Learned estimates of DFT results:

crystal  space group  functional  remark  result
BaCa$_2$LaAg$_4$  P422, tetragonal  ML-r²SCAN  -  estimated band-gap energy 0.00 eV
P$\bar{3}$1m ditantalum nitride (10$\bar{1}$0)/Fm$\bar{3}$m barium oxide (100), fit 2  -  ML-r2SCAN+rVV10 with HSE06 band edges  this method failed a lab check  n-type barrier height 0.03 eV
crystalline Cu3Pd on amorphous ZrO2  -  ML-r²SCAN  a learned potential made the glass; this method failed a lab check  eWF 4.48 eV
EuZrTeO$_2$(110)  I4/m, tetragonal  an ML model of the study of adsorption in HSE06 (starting from r2SCAN's structures)  -  E$_{ads}$(O) from HSE06 0.05 eV